A fitted model's guesses for known or invented materials (not calculations):

ML-r²SCAN+rVV10 with HSE06 band edges run on Tl(0001) on TeO2(100) (paratellurite structure) finished: Schottky barrier Φn = 1.50 eV
ML-r²SCAN+rVV10 with HSE06 band edges run on Ni(001) on Bi2O3(−101) (bismite structure) finished: Schottky barrier Φn = 1.48 eV
ML-r²SCAN+rVV10 with HSE06 band edges run on Sn (100) on top of Sr-ended SrZrO₃ (010) finished: Schottky barrier Φn = 1.60 eV
ML-r²SCAN+rVV10 with HSE06 band edges run on Ni (001) on top of V₂O₅ (001) finished: Schottky barrier Φn = 0.47 eV
ML-r²SCAN+rVV10 with HSE06 band edges run on CoAl(110) on AlN(11−20) (wurtzite structure) finished: Schottky barrier Φn = 2.97 eV
ML-r²SCAN+rVV10 with HSE06 band edges run on Sn (100) on top of PbWO₄ (101) finished: Schottky barrier Φn = 1.87 eV
ML-r²SCAN+rVV10 with HSE06 band edges run on Pb(111) on LaAlO3(10−14) (rhombohedral perovskite structure) finished: Schottky barrier Φn = 1.41 eV
ML-r²SCAN+rVV10 with HSE06 band edges run on Al₃Sc (111) on top of baddeleyite-type ZrO₂ (111) finished: Schottky barrier Φn = 1.00 eV
ML-r²SCAN+rVV10 with HSE06 band edges run on Ru (0001) on top of CaO (001) finished: Schottky barrier Φn = 2.78 eV
ML-r²SCAN+rVV10 with HSE06 band edges run on Mg (0001) on top of LaScO₃ (010) finished: Schottky barrier Φn = 1.89 eV
ML-r²SCAN+rVV10 with HSE06 band edges run on Co (0001) on top of Al₂SiO₅ (001) finished: Schottky barrier Φn = 3.65 eV
ML-r²SCAN+rVV10 with HSE06 band edges run on TiN(001) on SiC(110) (zinc blende structure) finished: Schottky barrier Φn = 0.57 eV
ML-r²SCAN+rVV10 with HSE06 band edges run on Al₃Sc (111) on top of YOF (0001) finished: Schottky barrier Φn = 2.32 eV
ML-r²SCAN+rVV10 with HSE06 band edges run on Re (0001) on top of LaOBr (001) finished: Schottky barrier Φn = 1.42 eV
ML-r²SCAN+rVV10 with HSE06 band edges run on TiN (001) on top of Y₂Si₂O₇ (110) finished: Schottky barrier Φn = 1.72 eV
ML-r²SCAN+rVV10 with HSE06 band edges run on Os (0001) on top of Li₂O (111) finished: Schottky barrier Φn = 5.40 eV
ML-r²SCAN+rVV10 with HSE06 band edges run on Ag(001) on BaWO4(001) (scheelite structure) finished: Schottky barrier Φn = 1.94 eV
ML-r²SCAN+rVV10 with HSE06 band edges run on Cr (110) on top of CaZrO₃ (001) finished: Schottky barrier Φn = 1.05 eV
ML-r²SCAN+rVV10 with HSE06 band edges run on Fe (110) on top of Sr-ended SrZrO₃ (101) finished: Schottky barrier Φn = 1.34 eV
ML-r²SCAN+rVV10 with HSE06 band edges run on Cr (110) on top of 4H-type SiC (101̄0) finished: Schottky barrier Φn = 1.51 eV
ML-r²SCAN+rVV10 with HSE06 band edges run on Al₃Sc (111) on top of rutile-type GeO₂ (110) finished: Schottky barrier Φn = 0.42 eV
ML-r²SCAN+rVV10 with HSE06 band edges run on Ta(110) on Mg-ended KMgF3(001) (cubic perovskite structure) finished: Schottky barrier Φn = 3.54 eV
ML-r²SCAN+rVV10 with HSE06 band edges run on Pt(111) on PbWO4(001) (scheelite structure) finished: Schottky barrier Φn = 2.17 eV
ML-r²SCAN+rVV10 with HSE06 band edges run on CuAu(101) on ZrSiO4(101) (zircon structure) finished: Schottky barrier Φn = 3.38 eV